Estimates for ideal, clean interfaces

Crystal	Functional	Remark	Result
I41md NbP(103) on I4/mcm Ta2B(101)	ML-estimated r²SCAN+rVV10	-	work per unit area to separate the interface into two free surfaces 3.9 J m-2
Zn (0001)/PtCoO2 (11−20) interface	ML-estimated r²SCAN+rVV10	this method has passed no lab check, and failed one on pairs that react	reversible work per unit area to separate the interface into two free surfaces 2.2 J m-2
LaRh (001) deposited on ZrIr3 (111)	ML-estimated r²SCAN+rVV10	-	work per unit area to separate the interface into two free surfaces 3.1 J m-2
TaAs (101) deposited on cubic CdSe (110)	ML-estimated r²SCAN+rVV10	this method failed a lab check: work of separation	work per unit area to separate the interface into two free surfaces 1.6 J m-2